Machine-learning estimates for possibly hypothetical materials:

ML-r2SCAN with hybrid band edges, after melting in r2SCAN gives the a-Ta₀.₉Sc₀.₁O₂.₄/SiGe interface (remark: this method failed a lab check) a conduction-band offset (Ta₀.₉Sc₀.₁O₂.₄ minus SiGe) of 1.04 eV. ML-r2SCAN+rVV10 predicts that a Cs₂SnBrCl₃(103) slab (I4mm, no. 107) has a surface energy of 0.20 J/m2. ML-r2SCAN+rVV10 predicts that the dilute limit of Ir doping in Ga (R3̄m, no. 166) has a solution energy relative to the elemental solute of -0.37 eV. ML-PBEsol predicts that an YAs₂(101) slab (P2₁/c, no. 14) has an E_vac − E_VBM of 4.27 eV. ML-r2SCAN predicts that Ta₅VN₇ (P3̄, no. 147) has a formation energy per atom of -1.28 eV per atom. ML-r2SCAN predicts that a GeMoO₂(021) slab (Cmce, no. 64) has a surface energy of 0.64 J/m2. ML-r2SCAN gives Sr₂Y₂TeS₃ (R3m, no. 160) an estimated bandgap energy of 0.00 eV. ML-r2SCAN gives EuNiTeO₆ (Pccn, no. 56) (remark: without LO-TO splitting) a highest Γ-point phonon frequency of 732 cm-1.